Estimated by a model fitted to DFT

ML-predicted hybrid DFT (HSE06) predicts that diffusion of O-site S via O vacancies in zircon-type ZrSiO$_4$ (I4$_1$/amd, tetragonal) (net charge 0) has a migration barrier of 4.17 eV. ML-hybrid DFT (HSE06) predicts that diffusion of C-site Co via C vacancies in diamond-cubic carbon (Fd$\bar{3}$m, cubic) (net charge 0) has a migration barrier of 7.2 eV. estimated hybrid DFT (HSE06) predicts that Re migration by the vacancy mechanism in In2O3 (Ia-3) (bixbyite, on In's site, paired with a vacancy of In, charge -2) has a migration barrier of 2.79 eV. estimated DFT (r2SCAN) predicts that diffusion of interstitial In in β-silicon nitride (P6$_3$/m, hexagonal) (triply positive) has a migration barrier of 0.21 eV. surrogate hybrid DFT (HSE06) predicts that diffusion of interstitial Te in β-gallium oxide (C2/m, monoclinic) (net charge +4) has a migration barrier of 1.4 eV. ML-DFT (r2SCAN) gives diffusion of interstitial Ru in wurtzite beryllium oxide (P6$_3$mc, hexagonal) (net charge +4) a migration barrier of 2.91 eV. surrogate DFT (r2SCAN) gives B migration by the interstitial mechanism in Y2O3 (Ia-3) (bixbyite, charge +3) a migration barrier of 2.02 eV. surrogate DFT (r2SCAN) gives diffusion of interstitial Fe in bixbyite scandium oxide (Ia$\bar{3}$, cubic) (singly positive) a migration barrier of 0.96 eV.